Rough figures, taken from calculations and perturbed at random

{"formula": "m-HfO2", "case": "F on O's site next to a vacancy of Hf", "xc": "approximate HSE06", "remark": "the host may rearrange around F_O–v_Hf(0); the host may rearrange around v_Hf(-1)", "binding energy (positive if they attract) (F_O(+1) + v_Hf(-1) → F_O–v_Hf(0)) [eV]": 0.96}
{"formula": "wurtzite GaN", "case": "extra N atom between lattice sites in the first coordination shell of O on the N sublattice", "xc": "approximate HSE06", "remark": "the host may rearrange around O_N–N_i(+1)", "binding energy of the complex formed via O_N(+1) + N_i(0) → O_N–N_i(+1) [eV]": -0.25}
{"formula": "crystalline InGaZnO4, with Ga and Zn ordered in rows", "case": "W_In-O_i complex", "xc": "approximate HSE06", "remark": "the host may rearrange around W_In–O_i(0)", "fixed-charge binding energy for W_In(+2) + O_i(-2) → W_In–O_i(0) [eV]": 2.33}
{"formula": "monoclinic ZrO2", "case": "vacancy left by a missing O atom directly beside substitutional F on the O site", "xc": "approximate HSE06", "binding energy (positive if they attract) (F_O(+1) + v_O(+2) → F_O–v_O(+3)) [eV]": -0.48}
{"formula": "alpha-quartz SiO2", "sg": "P3221", "case": "nearest-neighbor pair of zirconium in place of one silicon atom and gallium replacing a silicon atom", "xc": "approximate HSE06", "charge-neutral pair binding energy [eV]": 0.15}
{"formula": "wurtzite AlN", "case": "O_N substitutional defect in the first coordination shell of O at a site normally held by N", "xc": "approximate HSE06", "binding energy of the 0 complex [eV]": 1.38}
{"formula": "sapphire (Al2O3)", "case": "single C atom replacing Al and Zn on the Al sublattice side by side", "xc": "approximate HSE06", "binding energy (attraction positive) for C_Al(+1) + Zn_Al(0) → C_Al–Zn_Al(+1) [eV]": 1.38}
{"formula": "zinc-blende ZnSe", "sg": "F-43m", "case": "H at an interstitial site and the V_Se defect side by side", "xc": "approximate HSE06", "binding energy (positive if they attract) (between neutral defects) [eV]": 1.71}
{"formula": "4H-SiC", "case": "complex of B on the C site and substitutional Si on the C sublattice", "xc": "approximate HSE06", "binding energy of the complex formed via B_C(0) + Si_C(+1) → B_C–Si_C(+1) [eV]": 1.18}
{"formula": "beta-Ga2O3", "sg": "C2/m", "case": "Ca substituting for Ga in the first coordination shell of the Si-on-Ga substitution", "xc": "approximate HSE06", "binding energy of the complex formed via Ca_Ga(-1) + Si_Ga(+1) → Ca_Ga–Si_Ga(0) [eV]": 0.24}
{"formula": "alpha-Ge", "case": "Sb_Ge-F_i pair", "xc": "approximate HSE06", "binding energy with the Fermi level at the conduction band's bottom [eV]": -0.05}
{"formula": "zinc-blende GaP", "case": "first-neighbour pair formed by substitutional Te on the P site and O occupying one P site", "xc": "approximate HSE06", "remark": "the host may rearrange around O_P–Te_P(0)", "binding energy with pair and constituents neutral [eV]": 1.48}
{"formula": "β-Si3N4", "case": "nearest-neighbour configuration of one Ge atom in place of a host Si atom and a single H interstitial", "xc": "approximate HSE06", "binding energy, neutral complex from neutral partners [eV]": 0.34}
{"formula": "zircon-type HfSiO4", "case": "one B atom in place of a host Si atom next to the Al_Si substitutional defect", "xc": "approximate HSE06", "remark": "Al_Si–B_Si can rearrange into a lower defect", "energy lowering upon pairing, Al_Si(-1) + B_Si(0) → Al_Si–B_Si(-1) [eV]": -0.16}
{"formula": "ZrSiO4", "sg": "I41/amd", "case": "P on Si's site next to a vacancy of Si", "xc": "approximate HSE06", "remark": "P_Si–v_Si can rearrange into a lower defect; v_Si(0) can rearrange into a lower defect; the host may rearrange around v_Si(0); v_Si can rearrange into a lower defect", "binding energy (positive if they attract) (between neutral defects) [eV]": 3.89}
{"formula": "diamond cubic Si", "sg": "Fd-3m", "case": "Si vacancy next to a Si vacancy", "xc": "approximate HSE06", "Fermi-level-dependent binding energy at mid-gap [eV]": 2.47}
{"formula": "zinc-blende InP", "case": "vacant P site adjacent to O on the P sublattice", "xc": "approximate HSE06", "remark": "the host may rearrange around O_P–v_P(0)", "energy lowering upon pairing, O_P(+1) + v_P(-1) → O_P–v_P(0) [eV]": 0.91}
{"formula": "zinc-blende CdTe", "case": "complex of substitutional As on the Te sublattice and a V_Te vacancy", "xc": "approximate HSE06", "E_B (neutral) [eV]": 0.83}
{"formula": "cubic Y2O3", "case": "F_O-Si_Y complex", "xc": "approximate HSE06", "charge-conserving binding energy for F_O(-1) + Si_Y(-1) → F_O–Si_Y(-2) [eV]": 1.09}
{"formula": "rutile GeO2", "case": "1NN complex of a vacancy on the O sublattice with Sb on the Ge sublattice", "xc": "approximate HSE06", "binding energy with pair and constituents neutral [eV]": 1.26}
{"formula": "zinc-blende GaAs", "case": "gallium replacing an arsenic atom paired with substitutional selenium on the arsenic sublattice", "xc": "approximate HSE06", "binding energy (Fermi level at the valence band's top) [eV]": -0.07}
{"formula": "bulk 2H-WSe2", "case": "empty W lattice site with the W monovacancy as its nearest neighbour", "xc": "approximate HSE06", "binding energy (positive if they attract) (between neutral defects) [eV]": 2.8}
{"formula": "cubic diamond (C)", "case": "complex of a Mg atom occupying a C site and S in place of one C atom", "xc": "approximate HSE06", "complex binding energy for total charge -2 [eV]": 2.48}
{"formula": "cassiterite (SnO2)", "case": "oxygen vacancy beside substitutional gallium on the tin sublattice", "xc": "approximate HSE06", "charge-conserving binding energy for Ga_Sn(-1) + v_O(+2) → Ga_Sn–v_O(+1) [eV]": 1.21}
{"formula": "rhombohedral LaAlO3", "sg": "R-3c", "case": "vacant Al site beside Sr in place of one La atom", "xc": "approximate HSE06", "remark": "the host may rearrange around Sr_La–v_Al(+1); a lower state of Sr_La–v_Al(+1) may be missing; the host may rearrange around v_Al(+2); a lower state of v_Al(+2) may be missing", "pair binding energy at total charge +1 [eV]": 1.06}
{"formula": "bixbyite In2O3", "case": "single O interstitial with substitutional W on the In site as its nearest neighbour", "xc": "approximate HSE06", "complex binding energy for total charge +3 [eV]": 0.3}
{"formula": "hexagonal La2O3", "sg": "P-3m1", "case": "Si replacing a La atom beside F at an O site", "xc": "approximate HSE06", "remark": "a level of F_O(0) may be missing", "binding energy for all-neutral constituents [eV]": 0.75}
{"formula": "HfZrO4", "sg": "Pc", "case": "Al at a Hf site next to Ga replacing a Hf atom, an ordered alloy", "xc": "approximate HSE06", "energy released by the reaction Al_Hf(-1) + Ga_Hf(-1) → Al_Hf–Ga_Hf(-2) [eV]": 0.17}
{"formula": "bulk 2H-MoS2", "case": "nearest-neighbor pair of a H interstitial and Nb replacing a Mo atom", "xc": "approximate HSE06", "defect-pair binding energy for Nb_Mo(-1) + H_i(+1) → Nb_Mo–H_i(0) [eV]": 0.6}
{"formula": "B1 MgO", "case": "Li on Mg's site next to a vacancy of O", "xc": "approximate HSE06", "charge-conserving binding energy for Li_Mg(-1) + v_O(+2) → Li_Mg–v_O(+1) [eV]": 1.39}
{"formula": "anatase (TiO2)", "case": "Nb on Ti's site next to a vacancy of Ti", "xc": "approximate HSE06", "remark": "the host may rearrange around v_Ti(0)", "equilibrium binding energy at mid-gap [eV]": 0.83}
{"formula": "wurtzite ZnO", "case": "Ag_Zn-V_Zn pair", "xc": "approximate HSE06", "charge-conserving binding energy for Ag_Zn(-1) + v_Zn(-2) → Ag_Zn–v_Zn(-3) [eV]": -0.71}